Machine-learning estimates, not calculations

formula, space group, system, method, remark, result
Ga1 P1, -, Cd_Ga–Sr_Ga, ML-estimated HSE06 hybrid DFT, shallow levels aren't counted, (+/0) defect level above the top of the valence band 0.02 eV
Si, -, Te_Si–Feᵢ, surrogate HSE06 hybrid DFT, -, "association energy (neutral defects, energy released on pairing) 0.43 eV"
4H-SiC, P63mc, Cu on C's site next to Ga on Si's site, estimated HSE06 hybrid DFT, -, "association energy (Cu_C²⁻ + Ga_Si⁻ → (Cu_C–Ga_Si)³⁻, energy released on pairing) -0.92 eV"
baddeleyite-type HfO₂, -, Lu_Hf–Sn_Hf, ML-HSE06 hybrid DFT, shallow levels aren't counted, (−/3−) defect level above the top of the valence band 4.73 eV
Ga1 N1, -, Mn_Ga–Re_Ga, surrogate HSE06 hybrid DFT, -, "association energy (neutral defects, energy released on pairing) 1.88 eV"
zinc-blende GaAs, F-43m, As on Ga's site next to K on Ga's site, ML-HSE06 hybrid DFT, -, "association energy (As_Ga²⁺ + K_Ga⁻ → (As_Ga–K_Ga)⁺, energy released on pairing) 1.06 eV"
monoclinic ZrO₂, -, Cl_O–Nb_Zr, estimated HSE06 hybrid DFT, -, "association energy (neutral defects, energy released on pairing) 1.07 eV"
orthorhombic Si₂N₂O, -, "Hf interstitial migration, 1+ charge state", ML-predicted r2SCAN meta-GGA, -, migration barrier 1.07 eV
theta-Al₂O₃, -, Re_Al–Hᵢ, ML-predicted HSE06 hybrid DFT, shallow levels aren't counted, (+/0) defect level above the top of the valence band 3.61 eV
Ge, -, Nb_Ge–Naᵢ, ML-estimated HSE06 hybrid DFT, -, "association energy (Nb_Ge⁺ + Naᵢ⁺ → (Nb_Ge–Naᵢ)²⁺, energy released on pairing) -0.08 eV"
Te1 Zn1, -, "Mn interstitial migration, neutral charge state", estimated r2SCAN meta-GGA, -, migration barrier 0.32 eV
wurtzite AlN, P63mc, interstitial H next to interstitial Mn, ML-estimated HSE06 hybrid DFT, -, "association energy (Hᵢ⁻ + Mnᵢ⁰ → (Hᵢ–Mnᵢ)⁻, energy released on pairing) 0.43 eV"
Cd1 Te1, -, "vacancy-mediated Si diffusion on the Cd sublattice, neutral charge state", surrogate r2SCAN meta-GGA, -, migration barrier 1.88 eV
In1 P1, -, "Lu interstitial migration, 1+ charge state", estimated HSE06 hybrid DFT, -, migration barrier 1.25 eV
tetragonal GeO₂, -, Si_O–Kᵢ, estimated HSE06 hybrid DFT, -, "association energy (Si_O⁰ + Kᵢ⁺ → (Si_O–Kᵢ)⁺, energy released on pairing) 0.39 eV"
C, Fd-3m, F on C's site next to interstitial C, ML-HSE06 hybrid DFT, shallow levels aren't counted, (−/2−) defect level below the bottom of the conduction band 0.27 eV